# A fitted model's guesses (not simulated directly)

With ML-DFT (PBEsol), we obtain for the (001) surface of MgZnRe2Bi6 [C2/m] a surface energy σ of 0.3 J m-2.
Calculations on Ba11Bi4Te5(010) surface [Cc, No. 9] with ML-r2SCAN+rVV10 yield a surface energy σ of 0.6 J m-2.
With ML-r2SCAN meta-GGA, we obtain for BaCd15Be16Te32(001) surface [I-4m2, No. 119] a surface energy σ of 0.5 J m-2.
Calculations on the (001) surface of K2BaSiO4 [Cmce] with ML-r2SCAN meta-GGA yield a surface energy σ of 0.6 J m-2.